Learned estimates of DFT results for possibly hypothetical materials (not calculations)

When Li3Mg2IrO6 in No. 12 is calculated with ML-r²SCAN, the conduction-band effective mass is 5 m₀.
We ran ML-r²SCAN on CsGa3Ge12Ru12Rh4 in No. 139 and found that its bulk modulus B0 is 96 GPa.
We ran ML-DD-RSH-CAM on the Dy(Ac) defect in BaHf(AcO3)2 in No. 167 (remark: further charges may be stable; 4f levels left out) and found that its (+/0) charge transition level above the VBM is 1.4 eV.
We ran ML-r²SCAN on a-SiO2 with a PbFe overlayer (remark: a learned potential made the glass; this method failed a lab check) and found that its Φm,eff is 4.1 eV.
We ran ML-r²SCAN+rVV10 on a dilute Co impurity in C in No. 194 and found that its solution energy referenced to the solute's elemental chemical potential is 5.3 eV.
We ran ML-r²SCAN on SrPtTeI6 in No. 8 (remark: without LO-TO splitting) and found that its ω_max(Γ) is 187 cm^-1.
We ran ML-r²SCAN+rVV10 on a (10-10)-oriented surface of MoSi4 in No. 194 and found that its work function is 4.7 eV.
When non-crystalline Hf-Sc-W-O-N (cation ratio Hf:Sc:W = 48:32:20, N/(N+O) = 0.55) is calculated with ML-r²SCAN with HSE06's shift (remark: a learned potential made the glass; this method failed a lab check), the predicted optical gap E_opt from Tauc extrapolation is 3.0 eV.
When AgTcO4(001) (I4_1/a) contacted by FePt(001) (P4/mmm) is calculated with ML-r²SCAN+rVV10 with HSE06 band edges (remark: this method failed a lab check), the electron Schottky barrier is 0.2 eV.
We ran ML-r²SCAN+rVV10 with HSE06 band edges on a Cd(0001) coating on K-terminated KMgF3(001) and found that its electron Schottky barrier is 4.8 eV.
We ran ML-r²SCAN on Ti3SnC4 in No. 194 and found that its bulk modulus B0 is 215 GPa.
We ran ML-r²SCAN on a dilute S impurity in Zr in No. 194 and found that its solution energy referenced to the solute's elemental chemical potential is -1.3 eV.
When a (311)-oriented surface of Li2Cu2O3 in No. 40 is calculated with an ML model of the study of adsorption in HSE06+D4 (starting from r²SCAN's structures), the energy change on carbon adsorption using the HSE06 hybrid functional with Grimme's D4 dispersion is 3.4 eV.
When Ir on top of O-terminated diamond(111) is calculated with ML-r²SCAN, the interfacial energy σ is 0.4 J m-2.
We ran ML-r²SCAN+rVV10 with HSE06 band edges on monolayer arsenene in contact with Td-WTe2 (remark: this method failed a lab check) and found that its electron Schottky barrier is 1.2 eV.
When a two-layer GeBr2 slab is calculated with ML-r²SCAN+rVV10 (remark: this method failed a lab check), the W_sep is 0.21 J m-2.